ML estimates for known or invented materials:

Al(001)/HfSi2(101) by ML-r2SCAN+rVV10 (remark: this method failed a lab check) → work of separation 2.2 J/m²
Zn(0001)/baddeleyite-structured HfO2(−111) by ML-r2SCAN+rVV10 (remark: this method failed a lab check) → work of separation 0.6 J/m²
Pt3Sn(111)/SrF2(111) by ML-r2SCAN+rVV10 (remark: this method failed a lab check) → work of separation 0.5 J/m²
Li(110)/NbN(110) by ML-r2SCAN+rVV10 (remark: this method failed a lab check) → work of separation 2.5 J/m²
Tl(0001) on MoSi-ended Mo3Si(001) (A15 structure) by ML-r2SCAN+rVV10 (remark: this method failed a lab check) → work of separation 1.8 J/m²
Sb(0001) on BaO-ended BaSnO3(001) (cubic perovskite structure) by ML-r2SCAN+rVV10 (remark: this method failed a lab check) → work of separation 0.3 J/m²
Ni(111) on NbO(110) (niobium monoxide structure) by ML-r2SCAN+rVV10 (remark: this method failed a lab check) → work of separation 3.4 J/m²
Re(0001)/Hf-terminated SrHfO3(101) by ML-r2SCAN+rVV10 (remark: this method failed a lab check) → work of separation 1.6 J/m²